Rough figures, taken from calculations and perturbed at random.

Property: transition level above valence band (+1/0); system: C on Si's site next to C on Si's site in alpha-quartz SiO2 (P3221) (remark: C_Si–C_Si(0) may not be converged); approximate DFT-HSE06 value: 2.5 eV.
The approximate DFT-HSE06 binding energy (positive if they attract) (between neutral defects) for the Hf–Al complex (HfIn–AlZn) in monoclinic Ga1 In1 O4 Zn1 (P2/m, ordered alloy) is about 0.20 eV.
For the top of the highest hop in which the guest moves for F migration by the vacancy mechanism in HfSiO4 (I41/amd, zircon-type, on O's site, paired with a vacancy of O, charge +3) (remark: The guest and the vacancy have formal charges of one sign, so they may repel, and be kept together only by the definition; The r2SCAN search in 324 sites also met a path whose top is at only about 1.7 eV), the approximate DFT-r2SCAN value is about 2.28 eV.
Within approximate DFT-HSE06, the metastable transition level above valence band (-3/-4) for the Si–Hf complex (SiAl–HfAl) in sapphire (Al$_{2}$O$_{3}$) (remark: Hf_Al–Si_Al(-4) can rearrange into a lower defect; some electrons of Hf_Al–Si_Al(-4) may be the host's own) comes to 7.55 eV.
Here the top of the highest hop in which the guest moves for diffusion of Ti-site Mg via Ti vacancies in tetragonal O2 Ti1 (I4$_{1}$/amd, anatase, net charge -6) (remark: The guest and the vacancy have formal charges of one sign, so they may repel, and be kept together only by the definition) is given by approximate DFT-r2SCAN as about 2.14 eV.
Based on approximate r2SCAN+rVV10 with HSE06 band edges, the valence offset (film less substrate) for tetragonal AgAuF$_{4}$(100) with an orthorhombic SiS$_{2}$(010) overlayer is estimated at -0.64 eV.
At the approximate DFT-HSE06 level, the binding energy (positive if they attract) (between neutral defects) for the Y–Y complex (YHf–YHf) in polar orthorhombic HfO$_{2}$ (Pca2$_{1}$) is 0.6 eV.
For the P–Ag complex (PTe–AgCd) in zinc-blende CdTe (F$\bar{4}$3m) (remark: the host may rearrange around Ag_Cd–P_Te(0)), the approximate DFT-HSE06 transition level below conduction band (+2/0) is about 1.1 eV.
Approximate DFT-HSE06 predicts the metastable transition level above valence band (0/-1) for the W–Sn complex (WHf–SnHf) in monoclinic HfO$_{2}$ to be about 4.7 eV.
Within approximate PBE0, the binding energy (positive if they attract) (F_O(-1) + Hf_Al(-1) → F_O–Hf_Al(-2)) for the Hf–F complex (HfAl–FO) in corundum (Al$_{2}$O$_{3}$) comes to about 2.57 eV.
The valence offset (film less substrate) that approximate r2SCAN+rVV10 with HSE06 band edges assigns to trigonal AlAsO$_{4}$(01$\bar{1}$2) with a trigonal SiO$_{2}$(01$\bar{1}$1) overlayer is 0.45 eV.
Approximate r2SCAN+rVV10 with HSE06 band edges puts the hole barrier from the lower sheet into the upper for WSeS/MoTeS bilayer (remark: this method failed a lab check: barrier for holes) at about -0.2 eV.
Within approximate DFT-HSE06, the binding energy (positive if they attract) (between neutral defects) for interstitial F next to interstitial F in 4H-SiC (P63mc) comes to about 3.6 eV.
The segregation energy per defect obtained with approximate DFT-r2SCAN for a Σ27(115) grain boundary in Cu with S for its tight atom, in a 2-fold cell is 0.13 eV.
For the transition level below conduction band (+1/0) of the S–P complex (SSi–PSi) in diamond cubic Si, approximate DFT-HSE06 yields 0.0 eV.
For the hole barrier from the first layer into the second of the β-Al$_{0.75}$In$_{0.5}$Ga$_{0.75}$O$_{3}$–β-Al$_{0.25}$Ga$_{1.75}$O$_{3}$ heterointerface, (001) orientation, at the in-plane lattice constant of β-Al$_{0.25}$Ga$_{1.75}$O$_{3}$ (remark: this method failed a lab check: barrier for holes), approximate dielectric-dependent hybrid + spin-orbit coupling yields 0.42 eV.
